## Rb2U3TaO12 [C2/m]
ML-hybrid DFT (HSE06) results
high-frequency dielectric constant ε∞: 3.73

## I4/mcm Ta2Si(101) on P6222 CrSi2(10-10)
ML-r2SCAN+rVV10 results
remark: this method failed a lab check
ideal work of separation (W_sep): 4.46 J/m^2

## CaVO(IrO4) [P21]
ML-DFT (r2SCAN) results
predicted band gap Eg: 0.30 eV

## P-4m2 InGaSb2(112) [zincblende (110)] on R-3c AlF3(10-14)
ML-r2SCAN+rVV10 with HSE06 band edges results
valence band discontinuity ΔEv (positive if higher in InGaSb2): 7.04 eV